All values below are estimates from a machine-learned model of what the named method would give, not calculations or measurements. Some random noise has been added.

Going by surrogate HSE06, the neutral binding energy (referenced to the two isolated neutral defects, positive if pairing is favoured) for the nearest-neighbour configuration of In occupying one Si site and an extra C atom between lattice sites in SiGe, ordered as zinc blende (the real alloy is random) should be 0.6 eV.
Property: association energy (energy released on pairing, with all species neutral); system: the nearest-neighbour configuration of As at a site normally held by Si and O on the Ge sublattice in SiGe, ordered as zinc blende (the real alloy is random); surrogate HSE06 value: about 1.03 eV.
With the surrogate HSE06 functional, the defect-defect binding energy for interstitial H as a nearest neighbour of Be occupying one Si site in SiGe, ordered as zinc blende (the real alloy is random) (remark: all defects neutral) works out to about 2.1 eV.
Surrogate HSE06 | the W_i defect bound to the S2V complex in silicon | trap binding energy (last interstitial only, all species neutral, positive if trapped) | 2.3 eV
For SiGe with F occupying one Si site sitting right next to Cu at a site normally held by Ge, surrogate HSE06 gives the neutral-pair binding energy (positive when the pair is more stable than its separate neutral parts) as 1.67 eV.
When the first-neighbour pair formed by an interstitial Li atom and a single Cr atom replacing Ge in SiGe, ordered as zinc blende (the real alloy is random) (remark: all defects neutral) is treated with surrogate HSE06, the defect-pair binding energy is 1.6 eV.
